Surrogate-model predictions

According to estimated DFT-HSE06, the complex formed by Ga on the F site and Cu in an interstitial position (Ga_F–Cu_i) in calcium fluoride (Fm-3m) (remark: shallow levels aren't counted) has a transition level above valence band (+1/0) of 5.12 eV. According to surrogate DFT-HSE06, the complex formed by F on the O site and interstitial Ga (F_O–Ga_i) in monoclinic gallium oxide (remark: shallow levels aren't counted) has a transition level above valence band (+4/+2) of 3.04 eV. According to estimated DFT-HSE06, the complex formed by Ca on the Zr site and H in an interstitial position (Ca_Zr–H_i) in HZO (Pc) (ordered alloy structure) (remark: shallow levels aren't counted) has a transition level above valence band (+1/-1) of 1.02 eV. At the estimated DFT-HSE06 level, the complex formed by Be in an interstitial position and Co in an interstitial position (Be_i–Co_i) in o-hafnium oxide (Pca21) (remark: shallow levels aren't counted) shows a transition level above valence band (+5/+4) of 1.33 eV. At the ML-DFT-HSE06 level, the complex formed by B on the C site and Ni in an interstitial position (B_C–Ni_i) in 4H-silicon carbide (remark: shallow levels aren't counted) shows a transition level above valence band (0/-1) of 1.87 eV. According to ML-predicted DFT-HSE06, the complex formed by a substitutional Lu dopant and a monovacancy (Lu_C–V_C) in cubic diamond (carbon) (remark: shallow levels aren't counted) has a transition level above valence band (-2/-3) of 4.51 eV. At the ML-estimated DFT-HSE06 level, the complex formed by Fe on the Zn site and Ge on the Zn site (Fe_Zn–Ge_Zn) in B4 zinc oxide (remark: shallow levels aren't counted) shows a transition level above valence band (+3/+2) of 0.83 eV. At the ML-estimated DFT-HSE06 level, the complex formed by Nb on the Al site and Zr on the Al site (Nb_Al–Zr_Al) in α-alumina (R-3c) (remark: shallow levels aren't counted) shows a transition level above valence band (+3/+2) of 3.24 eV. At the ML-estimated DFT-HSE06 level, the complex formed by a substitutional Ga dopant and Be in an interstitial position (Ga_Si–Be_i) in diamond cubic silicon (Fd-3m) (remark: shallow levels aren't counted) shows a transition level above valence band (+1/-1) of 1.08 eV. According to ML-estimated DFT-HSE06, the complex formed by N on the O site and vanadium in an interstitial position in low quartz (silica) (remark: shallow levels aren't counted) has a transition level above valence band (+1/0) of 4.68 eV. According to estimated DFT-HSE06, the complex formed by Nb on the W site and Sr on the W site (Nb_W–Sr_W) in 2H-tungsten diselenide (P63/mmc) (remark: shallow levels aren't counted) has a transition level above valence band (+1/0) of 0.1 eV. According to estimated DFT-HSE06, the complex formed by Ba on the Zr site and W on the Zr site (Ba_Zr–W_Zr) in baddeleyite (zirconia) (remark: shallow levels aren't counted) has a transition level above valence band (0/-1) of 3.44 eV. At the ML-predicted DFT-HSE06 level, Mn on Al's site next to a vacancy of Al in wurtzite AlN (P63mc) (remark: shallow levels aren't counted) shows a transition level above valence band (+1/0) of 1.44 eV. According to ML-estimated DFT-HSE06, the complex formed by Be on the Al site and N on the O site (Be_Al–N_O) in rhombohedral lanthanum aluminate (remark: shallow levels aren't counted) has a transition level above valence band (+4/+3) of 0.7 eV. According to ML-estimated DFT-HSE06, Ag on Ga's site next to N on As's site in zinc-blende GaAs (F-43m) (remark: shallow levels aren't counted) has a transition level above valence band (0/-1) of 0.16 eV. According to surrogate DFT-HSE06, the complex formed by C on the In site and Ti on the In site (C_In–Ti_In) in bixbyite indium oxide (remark: shallow levels aren't counted) has a transition level above valence band (+3/+2) of 0.22 eV. According to ML-predicted DFT-HSE06, the complex formed by Ta on the Sc site and Na in an interstitial position (Ta_Sc–Na_i) in bixbyite scandium oxide (remark: shallow levels aren't counted) has a transition level above valence band (+2/+1) of 4.41 eV. According to ML-predicted DFT-HSE06, the complex formed by In on the Ga site and Ni in an interstitial position (In_Ga–Ni_i) in wurtzite gallium nitride (remark: shallow levels aren't counted) has a transition level above valence band (+2/+1) of 0.81 eV. According to surrogate DFT-HSE06, the complex formed by Fe on the Zn site and a Zn monovacancy (Fe_Zn–V_Zn) in IGZO (P2/m) (ordered alloy structure) (remark: shallow levels aren't counted) has a transition level above valence band (-1/-2) of 2.98 eV. At the surrogate DFT-HSE06 level, the complex formed by Pd on the Ge site and vanadium in an interstitial position in zinc blende SiGe (ordered alloy structure) (remark: shallow levels aren't counted) shows a transition level above valence band (0/-1) of 0.86 eV. At the ML-DFT-HSE06 level, Cl on As's site next to S on As's site in zinc-blende AlAs (F-43m) (remark: shallow levels aren't counted) shows a transition level above valence band (+1/-1) of 2.06 eV. At the ML-DFT-HSE06 level, the complex formed by Sc on the Hf site and Fe in an interstitial position (Sc_Hf–Fe_i) in hafnium silicate (I41/amd) (remark: shallow levels aren't counted) shows a transition level above valence band (0/-1) of 4.7 eV.